Task: estimate the ML-r²SCAN result for trigonal Nb<sub>4</sub>Fe<sub>7</sub>Sn (P-3m1, No. 164).
Answer: ω<sub>p</sub> 2.0 eV

Q: What does ML-r²SCAN+rVV10 give for monoclinic ordered Sr<sub>4</sub>YSe<sub>2.5</sub>S<sub>2.5</sub> (C2/m, No. 12)?
A: The ω<sub>p</sub> is 2.8 eV.

Task: estimate the ML-r²SCAN result for cubic ScCoPdZn (F-43m, No. 216).
Answer: ω<sub>p</sub> 3.4 eV

Task: estimate the ML-r²SCAN result for PdMg6Au5 (Immm).
Answer: ω<sub>p</sub> 8.0 eV

Q: What does ML-r²SCAN give for monoclinic NaCa<sub>2</sub>OsO<sub>6</sub> (P2, No. 3)?
A: The ω<sub>p</sub> is 0.3 eV.

Q: What does ML-r²SCAN give for tetragonal BaSrZr<sub>2</sub>Zn<sub>3</sub>Pd (P4mm, No. 99)?
A: The ω<sub>p</sub> is 2.9 eV.

Q: What does ML-r²SCAN, from the Fermi surface give for Ti6Mo2Se11 (P63mc)?
A: The average Drude plasma frequency is 0.9 eV.

Q: What does ML-r²SCAN give for orthorhombic TaPd<sub>5</sub>Rh<sub>6</sub> (Immm, No. 71)?
A: The ω<sub>p</sub> is 4.3 eV.

Task: estimate the ML-r²SCAN result for tetragonal MnPd<sub>6</sub>Te (P4/mmm, No. 123).
Answer: ω<sub>p</sub> 3.3 eV

Q: What does ML-r²SCAN give for Rh4Pd3 (Imm2)?
A: The ω<sub>p</sub> is 5.7 eV.

Q: What does ML-r²SCAN give for triclinic Ta<sub>12</sub>Ti<sub>3</sub>BeNi<sub>48</sub> (P1, No. 1)?
A: The ω<sub>p</sub> is 2.0 eV.

Task: estimate the ML-r²SCAN result for Np2PuScP4 (P2/m).
Answer: ω<sub>p</sub> 1.5 eV

Q: What does ML-r²SCAN give for SrGeBiSb2Au3 (I4/m)?
A: The intraband plasma energy at the r2SCAN level is 3.7 eV.

Q: What does ML-r²SCAN give for orthorhombic Fe<sub>3</sub>Co<sub>3</sub>Ni<sub>2</sub> (Pmmm, No. 47)?
A: The ω<sub>p</sub> is 6.5 eV.

Task: estimate the ML-r²SCAN result for Al2Zn16Cr2GaCu2 (Cmmm).
Answer: ω<sub>p</sub> 3.7 eV

Task: estimate the ML-r²SCAN result for Ba3Sr3IrIn2 (P-62m).
Answer: ω<sub>p</sub> 2.0 eV

Task: estimate the ML-r²SCAN result for LiTi16Ta5C14O9 (P1).
Answer: ω<sub>p</sub> 2.8 eV

Task: estimate the ML-r²SCAN result for Mg2Al4Co5Si2Rh8 (Pmmn).
Answer: ω<sub>p</sub> 3.3 eV

Task: estimate the ML-r²SCAN result for La7P8Sm (P-6m2).
Answer: ω<sub>p</sub> 0.3 eV

Task: estimate the ML-r²SCAN result for tetragonal Y<sub>6</sub>Si<sub>2</sub>Ge<sub>6</sub>IrPd<sub>9</sub> (I4/mmm, No. 139).
Answer: ω<sub>p</sub> 3.3 eV

Task: estimate the ML-r²SCAN result for trigonal La<sub>6</sub>Nb<sub>5</sub>Cu<sub>3</sub>SnRh<sub>6</sub> (P-3m1, No. 164).
Answer: ω<sub>p</sub> 2.4 eV

Task: estimate the ML-r²SCAN result for tetragonal CoNi<sub>4</sub>Be<sub>8</sub> (I-42m, No. 121).
Answer: ω<sub>p</sub> 4.4 eV

Q: What does ML-r²SCAN give for Y2Co17H3 (R-3m)?
A: The ω<sub>p</sub> is 3.0 eV.

Q: What does ML-r²SCAN, from the Fermi surface give for hexagonal Hf<sub>2</sub>NiAl<sub>3</sub> (P6<sub>3</sub>/mmc, No. 194)?
A: The average Drude plasma frequency is 3.2 eV.